Estimates, from a fitted model

Each compound, then its ML-estimated enthalpy of formation from the elements [eV/at.]
Na₂PdBr₄ = -1.27
LuSi₆N₉ = -1.34
KCaH₃ = -0.49
Mn₂SeO₅ = -1.57
K₆CoTe₄ = -1.02
Cr₂Ga₃ = -0.11
Ni₂SnTa = -0.30
PN = -0.02
Cs₉Ag₃Sb₄ = -0.49
monoclinic NGaH₄ (space group P2₁/c) = -0.22
Na2Hf3ZnS8 = -1.63
Rb₆SnGe₂F₁₆ = -2.87
hexagonal PdMn₂ (space group P6₃/mmc) = -0.28
KTe₃O₃F₇ = -1.98
CoSe₂Cl₆ = -0.61
Pd₂Ni = -0.04